Approximate values from a learned model for materials that may not exist

According to ML-r2SCAN, NbFe6Al5 (space group P4/mmm) has a plasma energy ħω_p of 2.25 eV.

According to ML-r2SCAN, Li5Zr6PtCu24 (space group P-4m2) has a plasma energy ħω_p of 2.96 eV.

At the ML-r2SCAN, from the Fermi surface level, Ti2ZnN (space group Cmcm) shows a direction-averaged plasma frequency of 3.08 eV.

At the ML-r2SCAN level, Hf2NbHgB4 (space group P3m1) shows a plasma energy ħω_p of 3.80 eV.

According to ML-r2SCAN, V4CrSi3 (space group I4/mcm) has a plasma energy ħω_p of 1.89 eV.

According to ML-r2SCAN, InTi2S4 (space group Fd-3m) has a plasma energy ħω_p of 1.21 eV.

According to ML-r2SCAN, YPd3 (space group Pm-3m) has a plasma energy ħω_p of 4.74 eV.

At the ML-r2SCAN level, Nb2RhGa (space group Pmmm) shows a plasma energy ħω_p of 5.79 eV.

At the ML-r2SCAN level, NbCoGe (space group C2) shows a r2SCAN plasma frequency of 1.04 eV.

According to ML-r2SCAN, La7Pt2Zn (space group P4/mbm) has a plasma energy ħω_p of 2.13 eV.

According to ML-r2SCAN, NaPt2O4 (space group P42/mmc) has a plasma energy ħω_p of 2.59 eV.

At the ML-r2SCAN level, SrFe2Sn3 (space group Cmcm) shows a plasma energy ħω_p of 2.01 eV.

At the ML-r2SCAN level, Hf2CuGe2 (space group C2/m) shows a plasma energy ħω_p of 3.28 eV.

According to ML-r2SCAN, Sc3Mg2Ru (space group Cmmm) has a plasma energy ħω_p of 2.74 eV.

According to ML-r2SCAN, CoRh2Al3 (space group P4/mmm) has a plasma energy ħω_p of 4.06 eV.

According to ML-r2SCAN, Ti3Pt2Zn (space group Pmma) has a plasma energy ħω_p of 3.04 eV.

At the ML-r2SCAN level, Y2MgSi2 (space group P4/mbm) shows a plasma energy ħω_p of 2.67 eV.

According to ML-r2SCAN, ZrVSi (space group P-62m) has a plasma energy ħω_p of 1.90 eV.

At the ML-r2SCAN level, Co6ZnGa (space group P-6m2) shows a plasma energy ħω_p of 5.33 eV.

According to ML-r2SCAN, Sc6Al8Cr3CoIr (space group I4/mmm) has a plasma energy ħω_p of 2.07 eV.

According to ML-r2SCAN+rVV10, CaLa14TlP4N3 (space group Cmmm) has a plasma energy ħω_p of 2.03 eV.

At the ML-r2SCAN level, NbMn2P (space group P21/m) shows a plasma energy ħω_p of 2.17 eV.

At the ML-r2SCAN+rVV10, from the Fermi surface level, La7PtBr12 (space group R-3) shows a direction-averaged plasma frequency of 0.79 eV.

According to ML-r2SCAN, Sc3Ta2Nb4B12 (space group Immm) has a plasma energy ħω_p of 3.83 eV.

According to ML-r2SCAN, Sc12Cu5Sn (space group Immm) has a plasma energy ħω_p of 1.44 eV.

According to ML-r2SCAN, NaLuPd6O8 (space group Pm-3) has a plasma energy ħω_p of 1.01 eV.

At the ML-r2SCAN level, Hf15Sc6Co2Pt (space group I4/mcm) shows a plasma energy ħω_p of 1.64 eV.

At the ML-r2SCAN level, Mg4Zn7Cu20Ir21 (space group Pm) shows a plasma energy ħω_p of 3.20 eV.

At the ML-r2SCAN level, Cu9MgAl2 (space group P41212) shows a plasma energy ħω_p of 7.02 eV.

According to ML-r2SCAN, Cu2Pd4Rh2WO6 (space group Ibam) has a plasma energy ħω_p of 2.02 eV.

At the ML-r2SCAN level, Al9MoPd10Pt8 (space group C2/m) shows a plasma energy ħω_p of 3.30 eV.

According to ML-r2SCAN, HfCoRh (space group Cmcm) has a plasma energy ħω_p of 3.43 eV.